These calculated values have been blurred a little, so none is exact

zinc-blende BN, C(B)-V(N) pair | approximate HSE06 (remark: C_B–v_N can rearrange into a lower defect) | E(+1/0) - E_VBM: 4.08 eV
rock-salt MgO, F(O)-Ti(Mg) pair | approximate HSE06 | E(+2/+1) - E_VBM: 4.62 eV
HfSiO4 (I41/amd), B on Si's site next to Y on Hf's site | approximate HSE06 | E(−1/−2) - E_VBM: 2.04 eV
quartz (SiO2) (P3221), point defect Mg(Si) | approximate HSE06 | E(−1/−2) - E_VBM: 2.94 eV
alpha-SnO (P4/nmm), Ga on Sn's site next to Ga on Sn's site | approximate HSE06 | E(0/−2) - E_VBM: 0.32 eV
baddeleyite-type HfO2, Ti(Hf)-N(i) pair | approximate HSE06 (remark: Ti_Hf–N_i can rearrange into a lower defect) | E(+1/−1) - E_VBM: 2.15 eV
diamond-cubic Ge (Fd-3m), As(Ge)-As(Ge) pair | approximate HSE06 | E(+1/0) - E_VBM: 0.69 eV
monoclinic Ga2O3, Al(Ga)-Be(Ga) pair | approximate HSE06 | E(0/−1) - E_VBM: 1.01 eV
4H-SiC, point defect F(i) | approximate HSE06 | E(+1/−1) - E_VBM: 0.81 eV
wurtzite GaN (P63mc), Ca on Ga's site next to a vacancy of Ga | approximate HSE06 (remark: the host may rearrange around Ca_Ga–v_Ga(0); the host may rearrange around Ca_Ga–v_Ga(-1); Ca_Ga–v_Ga can rearrange into a lower defect) | E(0/−1) - E_VBM: 1.85 eV
zinc-blende SiGe (F-43m), V(Si)-H(i) pair, ordered alloy | approximate HSE06 | E(−1/−2) - E_VBM: 0.64 eV
sapphire (Al2O3), Ge(Al)-Si(Al) pair | approximate HSE06 | E(+2/0) - E_VBM: 5.57 eV
wurtzite AlN, Hf(Al)-H(i) pair | approximate HSE06 (remark: at or just beyond a band edge in HSE06) | E(−1/−2) - E_VBM: 5.7 eV
2H-WSe2, V(Se)-H(i) pair | approximate HSE06 | E(+1/0) - E_VBM: 0.77 eV
bixbyite In2O3, Ti(In)-V(O) pair | approximate HSE06 | E(+3/+1) - E_VBM: 2.26 eV
zinc-blende GaAs, Be(Ga)-O(As) pair | approximate HSE06 (remark: the host may rearrange around Be_Ga–O_As(-2)) | E(0/−2) - E_VBM: 1.02 eV
sinoite (Si2N2O), N(O)-V(O) pair | approximate HSE06 (remark: at or just beyond a band edge in HSE06) | E(−2/−3) - E_VBM: 7.08 eV
InGaZnO4 (P2/m), W on In's site next to interstitial H, an ordered alloy | approximate HSE06 (remark: at or just beyond a band edge in HSE06) | E(+2/+1) - E_VBM: 3.14 eV
zircon (ZrSiO4), V(O)-H(i) pair | approximate HSE06 (remark: the atom fills the vacancy) | E(+1/−1) - E_VBM: 5.37 eV
monoclinic ZrO2, Cl(O)-Ta(Zr) pair | approximate HSE06 | E(+1/0) - E_VBM: 4.4 eV
molybdenite (MoS2) (P63/mmc), W(Mo)-V(Mo) pair | approximate HSE06 | E(0/−1) - E_VBM: 0.29 eV